Machine-learning estimates for materials that may not exist (not first-principles results)

Calculations on the (11-2) surface of NaInCr2O8 (C2/m) with ML-DFT-r2SCAN yield a surface energy of 0.38 J/m².
Calculations on the (112) face of Rb1 Sb2 Zn2 (I4/mmm) with ML-r²SCAN+rVV10 yield a work function of 3.85 eV.
Calculations on SrAu2F8 (I422) (at 300 K) with ML-DFT-r2SCAN yield an isotopically pure lattice thermal conductivity of 1.49 W m⁻¹ K⁻¹.
With ML-r²SCAN+rVV10 on a learned potential's paths, we obtain for Sn migration by the interstitial mechanism in SrCdSn7Pb7O16 (R3m) (charge: 2, path: the easiest) a migration energy barrier of 0.58 eV.
Calculations on Nb in contact with O-terminated diamond(100) with ML-DFT-r2SCAN yield an interfacial energy of -5.03 J/m².
With ML-r²SCAN+rVV10, we obtain for the (101) face of In1 Rb1 Sr2 Zn1 (P2/m) a surface energy of 0.38 J/m².
With ML-r²SCAN+rVV10 with HSE06 band edges, we obtain for orthorhombic PtO₂(010) on a rhombohedral KErTe₂(0001) substrate, lattice match 3 (remark: 4f levels left out) a VBO (PtO₂ − KErTe₂) of -1.37 eV.
With ML-r²SCAN+rVV10 with HSE06 band edges, we obtain for cubic Ag(110) deposited on rhombohedral Zn₂SiO₄(11-20) (remark: this method failed a lab check) a barrier height ΦBn of 1.80 eV.
With ML-r²SCAN+rVV10, we obtain for Ba1 Ca1 Cu1 Se3 Te1 Y1 (Cmc2₁) a mh of 0.66 m_0.
Calculations on MnSb2Se4 (C2/m) with ML-r²SCAN+rVV10 yield a mh of 0.88 m_0.
Calculations on VB₂ in contact with AlGaN₂(000-1) with ML-r²SCAN with HSE06 band edges (remark: this method failed a lab check) yield a barrier height ΦBn of 1.65 eV.
With ML-r²SCAN+rVV10, we obtain for Cs2CaCe2S6 (C2/m) (at 300 K) an isotopically pure lattice thermal conductivity of 1.95 W m⁻¹ K⁻¹.
Calculations on the (10-12) face of Hf3 N4 Sc2 (P-3m1) with ML-DFT-PBEsol yield a surface energy of 1.86 J/m².
With ML-DFT-r2SCAN, we obtain for Al at infinite dilution in chromium metal (Cr) (Im-3m) an impurity solution energy relative to its pure element of -0.40 eV.
With ML-DFT-r2SCAN, we obtain for Ge3 Mg1 Y2 (P6/mmm) a bulk elastic modulus of 73 GPa.
With ML-DFT-r2SCAN, we obtain for Hf6ZrSnO16 (P-3m1) (remark: without LO-TO splitting) a maximum zone-center phonon frequency (no LO-TO splitting) of 748 cm^-1.
With ML-r²SCAN+rVV10, we obtain for a neutral Se vacancy in InSe3 (P1) (Se-rich) a formation energy E_f of 0.59 eV.
Calculations on nitrogen substituting for sulfur (N_S) in S3 Se1 Si2 (P4/ncc) with ML-r²SCAN+rVV10 with HSE06 band edges (remark: further charges may be stable) yield an ε(0/-1) − Ev of 1.24 eV.
With ML-DFT-r2SCAN, we obtain for Ba2 Cu1 O6 Ru1 (P4/mmm) an E_f of -1.85 eV atom⁻¹.
With ML-DFT-r2SCAN, we obtain for Al1 Ca1 (Pm-3m) a resistivity ρ at 300 K of 15.9 μΩ-cm.
With ML-DFT-r2SCAN, we obtain for Ca3 Cu1 Rh1 (Pmmn) an E_f of -0.21 eV atom⁻¹.
With ML-HSE06 + spin-orbit coupling, we obtain for In0.375Ga0.625As/In0.0625Al0.25Ga0.6875As0.1875Sb0.8125 on In0.25Ga0.75Sb(001) (remark: this method failed a lab check) a CBO (In₀.₀₆₂₅Al₀.₂₅Ga₀.₆₈₇₅As₀.₁₈₇₅Sb₀.₈₁₂₅ − In₀.₃₇₅Ga₀.₆₂₅As) of 0.80 eV.
With ML-r²SCAN+rVV10 with HSE06 band edges, we obtain for rhombohedral KPrTe₂(10-14) on a rhombohedral CaGa₂As₂(10-14) substrate (remark: 4f levels left out) a VBO (KPrTe₂ − CaGa₂As₂) of -1.69 eV.
Calculations on B2 Ni1 O6 Sn1 (R-3) with ML-DFT-r2SCAN yield an E_f of -2.12 eV atom⁻¹.
With ML-r²SCAN+U, we obtain for a neutral O vacancy in Li2CuO2 (P-3m1) (O-rich) a formation energy E_f of 3.40 eV.
With ML-r²SCAN with HSE06's shift, we obtain for La₅₂Ge₄₄Se₄ glass (at.%) (remark: a learned potential made the glass; this method failed a lab check) an estimated Tauc-plot optical bandgap of 1.98 eV.
Calculations on the Tl₃Sc–a-ZrO₂ interface with ML-DFT-r2SCAN (remark: a learned potential made the glass; this method failed a lab check) yield a metal gate effective work function of 3.62 eV.
Calculations on nitrogen substituting for oxygen (N_O) in calcium metasilicate (CaSiO₃) (C2/c) with ML-r²SCAN with HSE06 band edges (remark: further charges may be stable) yield an ε(0/-1) − Ev of 2.28 eV.
Calculations on a film of cubic ZrRh₃(111) on monoclinic ZrMo₂O₈(11-1) with ML-r²SCAN+rVV10 (remark: this method failed a lab check) yield a work per unit area to separate the interface into two free surfaces of 1.95 J/m².
With ML-r²SCAN+rVV10, we obtain for (SrO)₀.₇(SiO₂)₀.₃ glass (remark: a learned potential made the glass) a formation energy of -3.21 eV atom⁻¹.
Calculations on 1L InSe contacted by Ru(10-11) with ML-r²SCAN+rVV10 yield an unrelaxed work of separation W_sep of 3.56 J/m².
Calculations on the Fe(110)/Nb-terminated aluminium diboride-type NbB₂(0001) interface with ML-r²SCAN+rVV10 (remark: this method failed a lab check) yield a reversible work per unit area to separate the interface into two free surfaces of 5.21 J/m².